ML-DFT (r2SCAN) gives a neutral Ti vacancy in TiFeRh2 in P4/mmm (Ti-rich) a formation energy of 3.17 eV.
ML-DFT (r2SCAN) gives MgPd/GaSb (100) an energy per unit interface area of 0.47 J m-2.
ML-r2SCAN+D3 predicts that melt-quenched amorphous Ge₄₄Si₄₆S₁₀ (remark: a learned potential made the glass) has a formation energy of -0.22 eV/atom.
ML-DFT-PBEsol gives orthorhombic Fe₄GeSi in Pna2₁, no. 33 an E_form of -0.19 eV/atom.
ML-DFT (r2SCAN) gives amorphous SiO₂/HfO₂ with a mixed-oxide dipole layer (50% Mo, 50% Pr) (remark: a learned potential made the glass; this method failed a lab check; the HfO2 is largely crystalline) a threshold voltage shift ΔV_th of -0.401 V.
ML-r2SCAN+rVV10 gives wolframite-type ZnWO₄ (110) on top of cubic ErNiSb (100) (remark: this method failed a lab check) a W_sep of 1.49 J m-2.
ML-DFT (r2SCAN) gives amorphous SiO₂/HfO₂ with a mixed-oxide dipole layer (75% Ca, 25% B) (remark: a learned potential made the glass; this method failed a lab check; the HfO2 is largely crystalline) a threshold voltage shift ΔV_th of -0.719 V.
ML-r2SCAN+rVV10 gives 3C-Ag (111) on top of hexagonal Pt₂Ge (112̄1) (remark: this method failed a lab check) a W_sep of 2.45 J m-2.
ML-r2SCAN+rVV10 with HSE06 band edges predicts that monolayer BiOI on Ag(111) (remark: this method failed a lab check) has an n-SBH of -0.57 eV.
ML-DFT (r2SCAN) predicts that the dilute limit of C doping in omega-phase titanium has an E_sol relative to the pure solute element of -0.22 eV.
ML-HSE06 + SOC gives the junction between AlAs and Al₀.₆₈₇₅Ga₀.₃₁₂₅As₀.₅₆₂₅P₀.₄₃₇₅ (substrate: AlAs₀.₈₇₅P₀.₁₂₅(001)) (remark: this method failed a lab check) a valence band offset (AlAs relative to Al₀.₆₈₇₅Ga₀.₃₁₂₅As₀.₅₆₂₅P₀.₄₃₇₅) of -0.02 eV.
ML-r2SCAN+rVV10 with HSE06 band edges gives Li (110) in contact with La₂SiO₅ (100) an n-SBH of 1.29 eV.
ML-r2SCAN+rVV10 gives monoclinic Cs₅RbPtTe₂ in P2₁, no. 4 (temperature: 300 K) a k_L (no isotope scattering) of 0.300 W m-1 K-1.
ML-DFT (r2SCAN) predicts that monoclinic LiCa₂IO₆ in P2₁/c, no. 14 has an ε_s of 12.9.
ML-DFT (r2SCAN) predicts that the (112) surface of Tc2PdIr8 in C2/m has an E_vac − E_F of 5.35 eV.
ML-DFT (r2SCAN) gives orthorhombic dilithium chromate in Pmn2₁, no. 31 a mean κ_lat at 300 K with no phonon–isotope scattering (r2SCAN phonon BTE) of 3.8 W m-1 K-1.